Surrogate-model predictions

crystal, theory, remark, W_sep [J/m²]
film of MoB2 (01-12) (R-3m) on AlTi4N3 (0001) (P6_3/mmc), ML-predicted r²SCAN+rVV10, -, 4.35
R-3m NaHoS2(0001) on P63/mmc SrIn2P2(0001), ML-predicted r²SCAN+rVV10, -, 0.9
Pbcn W2C(111) on I4/mmm Ca2ZnN2(110), ML-predicted r²SCAN+rVV10, this method failed a lab check: work of separation, 2.77
Ag (001) coating on HfSi2 (101) (C49 type), ML-predicted r²SCAN+rVV10, "this method has passed no lab check, and failed one on pairs that react", 1.97